Estimated by a model fitted to DFT

zinc-blende InP, complex of a missing P atom and a F_i interstitial / ML-HSE06 (remark: shallow levels aren't counted) / E(+2/0) − E_VBM: 0.43 eV
ZrO2 (P21/c), migration of interstitial Al, monoclinic, charge +3 / ML-r2SCAN / diffusion barrier: 2.25 eV
In2O3 (Ia-3), mobile interstitial Sr [+2], bixbyite / ML-estimated r2SCAN / long-range migration barrier: 1.65 eV
InGaZnO4 (P2/m), Na in place of one In atom paired with Sn replacing a Ga atom, an ordered alloy / ML-predicted HSE06 / binding energy (positive if they attract) (Na_In(-2) + Sn_Ga(+1) → Na_In–Sn_Ga(-1)): 0.69 eV
In0.5Ga0.5As, with In and Ga in alternate (001) planes (the real alloy is mostly random), V_As-Na_i complex / surrogate HSE06 (remark: shallow levels aren't counted) / ε(+2/0) above the valence band maximum: 0.46 eV
α-Al2O3, complex of Li in place of one Al atom and Y at an Al site / estimated HSE06 (remark: shallow levels aren't counted) / transition level above valence band (+1/0): 0.83 eV
rhombohedral LaAlO3, extra Be atom between lattice sites directly beside Be on the Al sublattice / ML-predicted HSE06 / energy lowering upon pairing, Be_Al(0) + Be_i(+2) → Be_Al–Be_i(+2): 0.67 eV
3C-SiC, substitutional As on the C sublattice diffusing with a C vacancy with charge -1 / ML-estimated r2SCAN / kinetic barrier to long-range diffusion: 4.37 eV